# Neural-network predictions for known or invented materials (not first-principles results)

Zn2CO4 [No. 91], C on the Zn site, at the chemical potential limit most favorable to the defect
functional: ML-r2SCAN with HSE06 band edges
remark: further charges may be stable
formation energy with Fermi level in mid gap: 2.8 eV

CaZnAs [C2/m], interstitial Mn
functional: an ML model of the study of a defect (r2SCAN, against HSE06's band edges)
remark: further charges may be stable
defect's formation energy in mid-gap, under the growth that favours it: 2.1 eV